Task: estimate the ML-DFT (r2SCAN) result for (Po,Sr)O_x-inserted amorphous SiO₂/HfO₂ (inserted cations: 75% Po, 25% Sr) (remark: a learned potential made the glass; this method failed a lab check; the HfO2 is largely crystalline).
Answer: threshold shift -0.94 V

Q: What does ML-DFT (r2SCAN) give for the MgInAl₂ (131) surface (space group Cmcm)?
A: The surface energy is 0.6 J/m2.

Task: estimate the ML-DFT (r2SCAN) result for ordered Ta₂.₅Nb₀.₅Ir (space group P-4m2).
Answer: bulk modulus 257 GPa

Task: estimate the ML-DFT (r2SCAN) result for Tb9Mg12Ta3Mn4Nb4 (space group P4/mmm).
Answer: shear modulus 33 GPa

Task: estimate the ML-DFT (r2SCAN) result for Sc₂CeTh₄O₁₃ (space group P1).
Answer: bulk modulus 183 GPa

Task: estimate the ML-r2SCAN+rVV10 with HSE06 band edges result for a Pb(111) coating on CdF₂(110).
Answer: electron barrier 0.5 eV

Task: estimate the ML-DFT (r2SCAN) result for the (112) surface of LaAgAl2 (space group Cmcm).
Answer: surface energy 1.1 J/m2

Q: What does ML-r2SCAN+rVV10 give for monolayer MoSSe (S side down) on As(0001)?
A: The unrelaxed work of separation is 0.3 J/m².